Machine-learning estimates for known or invented materials

compound, space group, functional, result
GaSbPt2, Im-3, ML-r2SCAN meta-GGA, DOS at EF 0.325 per eV per atom
Cs2CdI4, I4/mmm, ML-r²SCAN+rVV10 shifted to the HSE06 gap, Abbe's number 14.2
CrPd3Pt7, Fmm2, ML-r2SCAN meta-GGA, bulk modulus (K) 231 GPa
ordered CaTe0.8S0.2, I-4m2, ML-r²SCAN+rVV10 and r²SCAN, maximum squared thickness-shear coupling factor 4.6 %